Estimates from a network trained on simulations for known or invented materials.

When neodymium oxyfluoride (P4/nmm, no. 129) is calculated with ML-r2SCAN, the isotope-pure κph at room temperature, averaged over directions (BTE, r2SCAN) is 7.1 W/mK.
When Cd3Cu2GeSe6 (I-42m, no. 121) is calculated with ML-r2SCAN, the isotope-pure κph at room temperature, averaged over directions (BTE, r2SCAN) is 2.75 W/mK.
When CaMg2Ga2N4 (Cm, no. 8) is calculated with ML-r2SCAN, the isotope-pure κph at room temperature, averaged over directions (BTE, r2SCAN) is 9.5 W/mK.
When BeH2 (P-3m1) (temperature: 300) is calculated with ML-r2SCAN+rVV10, the isotope-pure κph at room temperature, averaged over directions (BTE, r2SCAN) is 33 W/mK.
When Al2SiS5 (P-1, no. 2) is calculated with ML-r2SCAN+rVV10, the isotope-pure κph at room temperature, averaged over directions (BTE, r2SCAN) is 7.4 W/mK.
We ran ML-r2SCAN+U on MgCd2Fe3C6O18 (R-3, no. 148) (calculated at 300 K) and found that its isotopically pure κph is 4.1 W/mK.
We ran ML-r2SCAN on BaZn2(AsO4)2 (P2_1/c, no. 14) (calculated at 300 K) and found that its isotopically pure κph is 1.10 W/mK.
When Y2O2(CN2) (P-3m1) (at 300 K) is calculated with ML-r2SCAN, the isotopically pure κph is 10.1 W/mK.
When LiAuW2Si3N8 (P6_3/mmc, no. 194) is calculated with ML-r2SCAN, the isotope-pure κph at room temperature, averaged over directions (BTE, r2SCAN) is 85 W/mK.
When Y3DyN4 (R-3m) (at 300 K) is calculated with ML-r2SCAN, the isotopically pure κph is 12.3 W/mK.
We ran ML-r2SCAN+rVV10 on Ba3Mg2Cu2As4 (P-3m1, no. 164) (calculated at 300 K) and found that its isotopically pure κph is 3.18 W/mK.
We ran ML-r2SCAN on beta-yttrium borohydride (calculated at 300 K) and found that its isotopically pure κph is 3.6 W/mK.
We ran ML-r2SCAN on LiCa4AlAs4 (P2_1, no. 4) (calculated at 300 K) and found that its isotopically pure κph is 1.97 W/mK.
We ran ML-r2SCAN on dysprosium oxide (R-3c, no. 167) (temperature: 300) and found that its isotope-pure κph at room temperature, averaged over directions (BTE, r2SCAN) is 13.2 W/mK.
We ran ML-r2SCAN on Zr2MoO7 (P4/mbm, no. 127) and found that its isotope-pure κph at room temperature, averaged over directions (BTE, r2SCAN) is 3.03 W/mK.
We ran ML-r2SCAN on DyCuB5O10 (Ibam, no. 72) (calculated at 300 K) and found that its isotopically pure κph is 5.0 W/mK.
We ran ML-r2SCAN+rVV10 on RbZn4P3 (P4/mmm, no. 123) and found that its isotope-pure κph at room temperature, averaged over directions (BTE, r2SCAN) is 2.40 W/mK.
We ran ML-r2SCAN+rVV10 on Na2Sr2ThS5 (C2/m, no. 12) and found that its isotope-pure κph at room temperature, averaged over directions (BTE, r2SCAN) is 2.42 W/mK.
We ran ML-r2SCAN+U on NiAgBrF2 (P6_3/mmc, no. 194) (calculated at 300 K) and found that its isotopically pure κph is 2.03 W/mK.
We ran ML-r2SCAN on RbLiSrTe2 (I-4m2) and found that its isotope-pure κph at room temperature, averaged over directions (BTE, r2SCAN) is 1.17 W/mK.
When FrY(CO3)2 (C2/c) (at 300 K) is calculated with ML-r2SCAN, the isotopically pure κph is 1.27 W/mK.
When Sr5Ca2Rh2O10 (Pc, no. 7) (temperature: 300) is calculated with ML-r2SCAN, the isotope-pure κph at room temperature, averaged over directions (BTE, r2SCAN) is 3.5 W/mK.
We ran ML-r2SCAN+rVV10 on Hf6Pt2Se3S12O (R3) (at 300 K) and found that its isotopically pure κph is 5.4 W/mK.
When CsSr7Mg14Sb15 (F23, no. 196) (calculated at 300 K) is calculated with ML-r2SCAN+rVV10, the isotopically pure κph is 1.32 W/mK.